Estimated by a model fitted to DFT

[ML-r2SCAN+rVV10] hexagonal Ti3Se4(10-10)/cubic YNi2(110): work of separation = 2.11 J/m²
[ML-r2SCAN+rVV10] cubic Pd3Sn(100)/cubic LaRh2(111): work of separation = 3.15 J/m²
[ML-r2SCAN+rVV10] rhombohedral Sb2Te3(0001)/cubic Mg2Sn(111): work of separation = 0.5 J/m²
[ML-r2SCAN+rVV10] cubic NbIr3(100)/tetragonal AlGaAs2(100) [zincblende (110)] (remark: this method failed a lab check: work of separation): work of separation = 3.49 J/m²
[ML-r2SCAN+rVV10] cubic GaSb(110)/cubic ScNiBi(110): work of separation = 1.95 J/m²
[ML-r2SCAN+rVV10] Nb-terminated aluminium diboride-type NbB2(0001) covered by Zn(0001) (remark: this method has passed no lab check, and failed one on pairs that react): work of separation = 3.43 J/m²
[ML-r2SCAN+rVV10] trigonal Ta2C(10-10)/tetragonal Ba2ZrS4(001) (remark: this method failed a lab check: work of separation): work of separation = 2.24 J/m²
[ML-r2SCAN+rVV10] Fd-3m Si(110) on R-3m Ba2PCl(10-14): work of separation = 1.1 J/m²
[ML-r2SCAN+rVV10] tetragonal Ni3P(110)/orthorhombic ScSi(111): work of separation = 2.67 J/m²
[ML-r2SCAN+rVV10] trigonal Sb2Te(0001)/rhombohedral CaUO4(01-12) (remark: this method failed a lab check: work of separation): work of separation = 0.37 J/m²
[ML-r2SCAN+rVV10] tetragonal W5Si3(101)/cubic PrCd(111): work of separation = 3.08 J/m²
[ML-r2SCAN+rVV10] Fd-3m ZrW2(110) on P6422 TaSi2(10-10): work of separation = 5.29 J/m²
[ML-r2SCAN+rVV10] tetragonal In(101)/tetragonal SnO2(101) (remark: this method failed a lab check: work of separation): work of separation = 1.28 J/m²
[ML-r2SCAN+rVV10] orthorhombic HfSi2(021)/cubic KTaO3(110) (remark: this method failed a lab check: work of separation): work of separation = 1.14 J/m²
[ML-r2SCAN+rVV10] P6/mmm MgB2(10-10) on P42/mnm ZnF2(100) (remark: this method failed a lab check: work of separation): work of separation = 1.8 J/m²
[ML-r2SCAN+rVV10] P-4m2 AlGaAs2(100) [zincblende (110)] on P63mc PbI2(0001) [4H polytype]: work of separation = 0.19 J/m²
[ML-r2SCAN+rVV10] cubic NdTe(100)/cubic Au(100): work of separation = 1.75 J/m²
[ML-r2SCAN+rVV10] orthorhombic ScAlN2(010) [wurtzite (10-10)]/orthorhombic NdGaO3(001): work of separation = 1.94 J/m²
[ML-r2SCAN+rVV10] hexagonal AlB2(10-12)/hexagonal Pt2Ge(10-11): work of separation = 3.86 J/m²
[ML-r2SCAN+rVV10] hexagonal ScB2(10-11)/tetragonal MoSi2(001): work of separation = 3.13 J/m²
[ML-r2SCAN+rVV10] hexagonal YGa2(10-11)/tetragonal TaO2(100): work of separation = 1.25 J/m²
[ML-r2SCAN+rVV10] orthorhombic NiB(111)/orthorhombic HfGe2(010): work of separation = 2.96 J/m²
[ML-r2SCAN+rVV10] P63/mmc Re(0001) on R-3m Ba2PCl(0001) (remark: this method failed a lab check: work of separation): work of separation = 0.69 J/m²
[ML-r2SCAN+rVV10] monoclinic As2Te3(001)/rhombohedral KTbS2(10-11): work of separation = 0.4 J/m²